Surrogate-model predictions for real and hypothetical materials.

At the ML-HSE level, TlVO₂(SO₄)·3H₂O (P2₁, no. 4) shows an estimated E_g of 4.12 eV.
According to ML-r²SCAN, AgLi₂BO₃ (I4̄2m, no. 121) has a static dielectric constant ε_0 of 7.7.
At the ML-r²SCAN+rVV10 level, CsNaSi₂O₅ (P2₁, no. 4) shows an estimated E_g of 5.07 eV.
According to ML-HSE, Sm2MgIrO6 (P21/c) (remark: without LO-TO splitting) has a highest Γ-point phonon frequency of 693 cm⁻¹.
At the ML-r²SCAN level, a-(Al₂O₃)₀.₄₃₁(Y₂O₃)₀.₁₉₅(SiO₂)₀.₂₁₁(SrO)₀.₁₆₃ (remark: a learned potential made the glass) shows an estimated band gap including tail states of 4.28 eV.
At the ML-r²SCAN level, Cu₃Pb on top of amorphous SiO₂ (remark: a learned potential made the glass) shows a work of separation with slabs frozen at the interface geometry of 0.05 J/m².
According to ML-r²SCAN+rVV10, 1L-PdS₂ on an AuIn₂(111) electrode has an unrelaxed interfacial cleavage energy of 0.52 J/m².
At the ML-r²SCAN level, a neutral Ag vacancy defect (VAg) in YAg₂O₄ (I4₁/a, no. 88) (Ag-rich) shows a defect formation energy of 3.21 eV.